Formula & Theory & Remark & Valence offset (film less substrate) [eV] \\
\hline
P-31m BaSb2O6(11-20) on P-3m1 SrMg2As2(0001), fit 2 & ML-r²SCAN+rVV10 with HSE06 band edges & - & -3.52 \\
Aem2 Bi2TeO5(100) on Pbca PdSe2(001) & ML-r²SCAN+rVV10 with HSE06 band edges & - & -1.11 \\
Fm-3m KCl(110) on Immm Rb2PtS2(013) & ML-r²SCAN+rVV10 with HSE06 band edges & - & -3.46 \\
BaMg$_{2}$P$_{2}$(0001)/NaHoS$_{2}$(0001) heterojunction, lattice match 3 & ML-r²SCAN+rVV10 with HSE06 band edges & 4f levels left out & 1.49 \\
t-ZrO$_{2}$(100)/Sc$_{2}$O$_{3}$(110) heterojunction & ML-r²SCAN+rVV10 with HSE06 band edges & - & 0.09 \\
P21/m ZrS3(001) on Pnma YF3(010) & ML-r²SCAN+rVV10 with HSE06 band edges & - & 4.07 \\
FeAs$_{2}$(010)/SnS$_{2}$(0001) heterojunction & ML-r²SCAN+rVV10 with HSE06 band edges & - & 0.95 \\
F-43m InAs(110) on Pnnm OsAs2(010) & ML-r²SCAN+rVV10 with HSE06 band edges & - & 0.38 \\
Fd-3m Ag2MoO4(111) on P-4m2 AlGaAs2(100) [zincblende (110)], fit 3 & ML-r²SCAN+rVV10 with HSE06 band edges & - & -1.41 \\
P42/mnm NiF2(100) on Pm-3m SrTiO3(110) & ML-r²SCAN+rVV10 with HSE06 band edges & - & -0.82 \\
P63/mmc LaSeF(0001) on R-3m RbLaSe2(0001) & ML-r²SCAN+rVV10 with HSE06 band edges & - & -0.17 \\
F-43m CdSe(110) on Pnna GeAsSe(001) & ML-r²SCAN+rVV10 with HSE06 band edges & - & 0.07 \\
Ba$_{4}$Sb$_{2}$O(001)/Ca$_{2}$SiO$_{4}$(100) heterojunction & ML-r²SCAN+rVV10 with HSE06 band edges & - & 3.95 \\
SnSe$_{2}$(0001)/monoclinic BiVO$_{4}$(010) heterojunction & ML-r²SCAN+rVV10 with HSE06 band edges & - & 1.24 \\
Fm-3m Ar(110) on F-43m AlAs(110) & ML-r²SCAN+rVV10 with HSE06 band edges & - & -5.51 \\
tetragonal GeO$_{2}$(110)/PbS(100) heterojunction & ML-r²SCAN+rVV10 with HSE06 band edges & - & -3.70 \\
InP(110)/NaO(10-10) heterojunction & ML-r²SCAN+rVV10 with HSE06 band edges & - & 1.21 \\
P2/c ScNbO4(010) on P63/mmc MoTe2(0001) & ML-r²SCAN+rVV10 with HSE06 band edges & - & -2.77 \\
I4/mcm Ba3SiO5(112) on Fm-3m NaI(110) & ML-r²SCAN+rVV10 with HSE06 band edges & - & 0.89 \\
trigonal Si$_{3}$N$_{4}$(10-10)/NdNbO$_{4}$(010) heterojunction & ML-r²SCAN+rVV10 with HSE06 band edges & 4f levels left out & 2.45 \\
Bi$_{2}$TeO$_{6}$(110)/Sb$_{2}$Te$_{3}$(0001) heterojunction & ML-r²SCAN+rVV10 with HSE06 band edges & - & -2.19 \\
SrV$_{2}$O$_{6}$(100)/BaTe(100) heterojunction, lattice match 2 & ML-r²SCAN+rVV10 with HSE06 band edges & - & -3.76 \\
P63mc ZnO(11-20) on Pnma LaScO3(100) & ML-r²SCAN+rVV10 with HSE06 band edges & - & 0.38 \\
LaSF(001)/hexagonal ZnS(0001)B [4H polytype] heterojunction, lattice match 2 & ML-r²SCAN+rVV10 with HSE06 band edges & - & -0.42 \\